{"compound": "MgSiP2", "space_group": "I-42d", "system": "Mg migration by the interstitial mechanism, charge: 2, path: the easiest", "method": "ML-HSE06 on a learned potential's paths", "barrier height for migration [eV]": 0.3}
{"compound": "GeTe", "space_group": "Pnma", "system": "Ge migration by the vacancy mechanism, charge: 2, path: the easiest", "method": "ML-r2SCAN+rVV10 on a learned potential's paths", "barrier height for migration [eV]": 0.9}
{"compound": "CdZnTe2", "space_group": "#26", "system": "tellurium diffusing interstitially, path: the easiest", "method": "ML-r2SCAN+rVV10 on a learned potential's paths", "barrier height for migration [eV]": 0.2}
{"compound": "Cu8ZnMg3", "space_group": "#141", "system": "vacancy-mediated copper self-diffusion, path: the easiest", "method": "ML-r2SCAN on a learned potential's paths", "barrier height for migration [eV]": 0.6}
{"compound": "Ga2Sr3S6", "space_group": "#15", "system": "strontium diffusing interstitially, ion charge: 2, path: the easiest", "method": "ML-HSE06 on a learned potential's paths", "barrier height for migration [eV]": 0.7}
{"compound": "Zn3Hf3S", "space_group": "#227", "system": "zinc diffusing interstitially, path: the easiest", "method": "ML-r2SCAN on a learned potential's paths", "barrier height for migration [eV]": 0.4}
{"compound": "Ag2ZnSiS4", "space_group": "Pc", "system": "Ag migration by the vacancy mechanism, charge: 1, path: the easiest", "method": "ML-HSE06 on a learned potential's paths", "barrier height for migration [eV]": 0.5}
{"compound": "Cu2MgO4", "space_group": "#110", "system": "vacancy-mediated magnesium self-diffusion, ion charge: 2, path: the easiest", "method": "ML-r2SCAN on a learned potential's paths", "barrier height for migration [eV]": 1.2}
{"compound": "CuLa3SiS7", "space_group": "#173", "system": "copper diffusing interstitially, ion charge: 1, path: the easiest", "method": "ML-HSE06 on a learned potential's paths", "barrier height for migration [eV]": 0.2}
{"compound": "Ga4As3P", "space_group": "#215", "system": "vacancy-mediated gallium self-diffusion, ion charge: 3, path: the easiest", "method": "ML-HSE06 on a learned potential's paths", "barrier height for migration [eV]": 2.0}
{"compound": "CaCsP", "space_group": "#129", "system": "vacancy-mediated calcium self-diffusion, path: the easiest", "method": "ML-HSE06 on a learned potential's paths", "barrier height for migration [eV]": 0.8}
{"compound": "Tm2GeSi3", "space_group": "#20", "system": "silicon diffusing interstitially, path: the easiest", "method": "ML-r2SCAN on a learned potential's paths", "barrier height for migration [eV]": 0.4}